Estimates, from a fitted model

# ML-estimated elastic constant C44 [GPa]; ML-estimated Debye temperature [kelvin]
ZnRuCl6 8 176
ordered Na$_{0.5}$Rb$_{0.5}$Br 5.8 165
Be$_{2}$Si 110 959
InSbS4 19 210
In$_{0.6}$Ga$_{0.4}$P 46 343
Li0.7Ti0.3 13 333
Al4FeSi2Tb2 58 412
Al$_{2}$Mg$_{2}$O$_{5}$ 110 798
Sr$_{0.96}$Mn$_{0.04}$C$_{0.99}$ 11 252
Tb1.8Y0.2Ti2O7 100 537
Nb$_{0.8}$Mo$_{0.2}$ 30 290
Ru$_{0.58}$Ga$_{0.42}$ 100 370
Sn$_{2}$Zr$_{2}$Sr$_{2}$BF$_{19}$ 17 268
Fe$_{2}$HoB$_{2}$C 71 478
AgTbNa$_{3}$Cs$_{2}$Cl$_{9}$ 7.1 181
CaAs$_{2}$ 34 288